Surrogate-model predictions

P63/mmc Pm(0001) on I4/mcm Co2B(211) by ML-estimated r2SCAN+rVV10 => separation work 3.6 J/m^2
F-43m GaAs(111)B on top of P-3m1 La2O2S(0001) by ML-estimated r2SCAN+rVV10 => separation work 1 J/m^2